{"compound": "Ag(111) on ScB2(10−11) (aluminium diboride structure)", "method": "ML-r²SCAN+rVV10", "remark": "this method failed a lab check", "interfacial work of separation [J/m2]": 2.16}
{"compound": "rhombohedral TeSb3", "space_group": "R-3m, No. 166", "method": "ML-r²SCAN", "predicted electronic band gap [eV]": 0.00}